ML estimates (not calculations):

Calculations on BeCo on BAs(001) with ML-r2SCAN with HSE06 band edges (remark: this method failed a lab check) yield a ΦBn of 1.28 eV.
With ML-r2SCAN with HSE06 band edges, we obtain for a TiPt3/N-terminated diamond(001) Schottky contact (remark: this method failed a lab check) a ΦBn of 3.48 eV.
Calculations on a ReSi/4H-SiC(0001) Schottky contact with ML-r2SCAN with HSE06 band edges (remark: this method failed a lab check) yield a ΦBn of 1.31 eV.
With ML-r2SCAN with HSE06 band edges, we obtain for a ScNi/Si(001) Schottky contact (remark: this method failed a lab check) a ΦBn of 0.17 eV.